Rough figures, taken from calculations and perturbed at random.

Within the approximate r2SCAN approximation, the binding energy (positive if they attract) (N_O(+4) + v_La(0) → N_O–v_La(+4)) for a vacancy–N defect pair (V_La–N_O) in A-type lanthanum oxide (remark: N_O–v_La(+4) may not be converged; N_O(+4) may not be converged; the host may rearrange around v_La(0)) takes the value 5.0 eV.
Evaluating the binding energy (positive if they attract) (Ge_Al(+1) + Ti_Al(+1) → Ge_Al–Ti_Al(+2)) for a Ti–Ge defect pair (Ti_Al–Ge_Al) in wurtzite aluminum nitride (P63mc, no. 186) with approximate PBE0 gives -0.64 eV.
For the binding energy (positive if they attract) (C_O(+2) + v_O(+2) → C_O–v_O(+4)) for C on O's site next to a vacancy of O in bixbyite In2O3 (Ia-3) (remark: the host may rearrange around C_O–v_O(+4)), the approximate PBE0 value is 0.06 eV.
The approximate HSE06 data give the binding energy (positive if they attract) (Fermi level at the valence band's top) for a Cu–Al defect pair (Cu_i–Al_Si) in silicon-I as 0.32 eV.
If you need the binding energy (positive if they attract) (Sn_Ga(+1) + H_i(+1) + 2 e⁻ → Sn_Ga–H_i(0)) for Sn on Ga's site next to interstitial H in beta-Ga2O3 (C2/m), approximate HSE06 gives -0.36 eV.
Within the approximate PBE0 approximation, the binding energy (positive if they attract) (N_O(+1) + v_O(+2) → N_O–v_O(+3)) for a vacancy–N defect pair (V_O–N_O) in ferroelectric orthorhombic hafnium oxide (remark: a level of N_O–v_O may be missing) takes the value about 0.82 eV.
Our approximate HSE06 estimate of the binding energy (positive if they attract) (Fermi level at the conduction band's bottom) for a P–P defect pair (P_N–P_N) in alpha-gallium nitride is -0.2 eV.
In this work, the binding energy (positive if they attract) (Ga_In(0) + v_In(+2) → Ga_In–v_In(+2)) for a vacancy–Ga defect pair (V_In–Ga_In) in bixbyite indium oxide (remark: Ga_In–v_In(+2) can rearrange into a lower defect; the host may rearrange around Ga_In–v_In(+2); v_In(+2) can rearrange into a lower defect; the host may rearrange around v_In(+2)) at the approximate r2SCAN level is -0.43 eV.
For reference, the approximate r2SCAN binding energy (positive if they attract) (Si_Sb(-1) + v_Sb(+1) → Si_Sb–v_Sb(0)) for Si on Sb's site next to a vacancy of Sb in zinc-blende GaSb (F-43m) (remark: Si_Sb–v_Sb can rearrange into a lower defect; v_Sb can rearrange into a lower defect) is -0.06 eV.
Evaluating the binding energy (positive if they attract) (Ga_Al(0) + H_i(-1) → Ga_Al–H_i(-1)) for a H–Ga defect pair (H_i–Ga_Al) in wurtzite aluminum nitride with approximate PBE0 gives 0.44 eV.
The binding energy (positive if they attract) (Hf_Al(+1) + H_i(+1) → Hf_Al–H_i(+2)) that approximate HSE06 assigns to Hf on Al's site next to interstitial H in alpha-Al2O3 (R-3c) is about -0.28 eV.
Within the approximate r2SCAN approximation, the binding energy (positive if they attract) (Li_Al(-1) + Zn_Al(-1) → Li_Al–Zn_Al(-2)) for Li on Al's site next to Zn on Al's site in wurtzite AlN (P63mc) takes the value -0.20 eV.
Method: approximate r2SCAN; property: binding energy (positive if they attract) (O_N(+1) + v_B(-1) → O_N–v_B(0)); structure: O on N's site next to a vacancy of B in h-BN (P63/mmc) (remark: v_B can rearrange into a lower defect); value: 2.8 eV.
The approximate PBE0 prediction for the binding energy (positive if they attract) (v_O(0) + v_Si(0) → v_O–v_Si(0)) of a vacancy of O next to a vacancy of Si in Si2N2O (Cmc21) (remark: v_Si can rearrange into a lower defect) is about 3.0 eV.
Based on approximate PBE0, the binding energy (positive if they attract) (Ga_Zr(-1) + Ti_Zr(0) → Ga_Zr–Ti_Zr(-1)) for a Ti–Ga defect pair (Ti_Zr–Ga_Zr) in monoclinic zirconia is estimated at 0.67 eV.
Note that the approximate PBE0 binding energy (positive if they attract) (Hf_Si(0) + O_N(-1) → Hf_Si–O_N(-1)) for an O–Hf defect pair (O_N–Hf_Si) in β-silicon nitride (P63/m, no. 176) (remark: the host may rearrange around Hf_Si–O_N(-1); the host may rearrange around O_N(-1)) is about 0.8 eV.
The binding energy (positive if they attract) (Fermi level at the conduction band's bottom) that approximate HSE06 assigns to an Y–C defect pair (Y_Zr–C_O) in monoclinic zirconia (P21/c, no. 14) is about -0.9 eV.
Next is a Sc–Cl defect pair (Sc_Si–Cl_C) in 4H-silicon carbide, where approximate HSE06 puts the binding energy (positive if they attract) (Cl_C(-1) + Sc_Si(-1) → Cl_C–Sc_Si(-2)) at about 0.8 eV.
